Machine-learning estimates for real and hypothetical materials (not simulated directly):

We ran an ML model of a dielectric-dependent hybrid + spin-orbit coupling on the β-Ga0.75Al1.25O3–β-Ga1.75In0.25O3 heterointerface, coherently strained to (−201)-oriented β-Ga2O3 (remark: this method failed a lab check) and found that its ΔE_v (β-Al1.25Ga0.75O3 relative to β-In0.25Ga1.75O3) is -0.40 eV.
When Fddd TiSi2(001) grown on I41/a CaWO4(001) is calculated with ML-r2SCAN+rVV10 (remark: this method failed a lab check), the work of separation per unit area is 1.11 J/m^2.
We ran ML-HSE06 on O vacancy in K2Mo2O7 [P-1] (remark: further charges may be stable) and found that its charge-state transition level (+1/0) referenced to the VBM is 4.08 eV.
We ran ML-r2SCAN with HSE06's shift on amorphous Hf81Si10Ba9 oxide (remark: a learned potential made the glass; this method failed a lab check) and found that its estimated Tauc bandgap E_g is 5.61 eV.